Surrogate-model predictions

trigonal Sm₂O₂S(011̄1)/t-ZrO₂(001) by ML-estimated r²SCAN+rVV10 -> ideal work of separation 1.28 J/m2
CaFe2O4-type SrY₂O₄(001)/rhombohedral GeTe(112̄0) by ML-estimated r²SCAN+rVV10 -> ideal work of separation 0.8 J/m2
cubic KZnF₃(100)/antiferroelectric PbZrO₃(001) by ML-estimated r²SCAN+rVV10 -> ideal work of separation 1.67 J/m2
Fm-3m Ar(110) on I-42d CuGaS2(110) by ML-estimated r²SCAN+rVV10 -> ideal work of separation 0.15 J/m2
rhombohedral PdCoO₂(0001)/trigonal MgBr₂(0001) by ML-estimated r²SCAN+rVV10 (remark: this method failed a lab check: work of separation) -> ideal work of separation 0.99 J/m2
hexagonal Hf(101̄0)/α-Tl(101̄0) by ML-estimated r²SCAN+rVV10 -> ideal work of separation 2.06 J/m2
tetragonal NbAs(103)/monoclinic Cu₆Sn₅(001) by ML-estimated r²SCAN+rVV10 -> ideal work of separation 1.73 J/m2
monoclinic TaSe₃(001)/tetragonal ZnP₂(001) by ML-estimated r²SCAN+rVV10 (remark: this method failed a lab check: work of separation) -> ideal work of separation 0.51 J/m2
cubic TiRu(110)/orthorhombic Mo₂C(111) by ML-estimated r²SCAN+rVV10 -> ideal work of separation 4.32 J/m2
Pm-3m BaNbO3(110) on P4mm PbTiO3(100) by ML-estimated r²SCAN+rVV10 (remark: this method failed a lab check: work of separation) -> ideal work of separation 2.15 J/m2
tetragonal V₃B₂(100)/face-centered cubic Pt(110) by ML-estimated r²SCAN+rVV10 -> ideal work of separation 6.19 J/m2
MgCu2-type ZrW₂(110)/rhombohedral KErTe₂(101̄4) by ML-estimated r²SCAN+rVV10 (remark: this method failed a lab check: work of separation) -> ideal work of separation 1.74 J/m2
Rh(001) on CoSi(001) (FeSi type) by ML-estimated r²SCAN+rVV10 (remark: this method has passed no lab check, and failed one on pairs that react) -> ideal work of separation 4.41 J/m2
CsCl-type YAg(110)/cubic CdS(110) by ML-estimated r²SCAN+rVV10 (remark: this method failed a lab check: work of separation) -> ideal work of separation 1.89 J/m2
cubic HoTl(110)/polar orthorhombic ZrO₂(110) by ML-estimated r²SCAN+rVV10 (remark: this method failed a lab check: work of separation) -> ideal work of separation 2.46 J/m2
C49 ZrSi₂(001)/cubic TiRu(111) by ML-estimated r²SCAN+rVV10 -> ideal work of separation 4.09 J/m2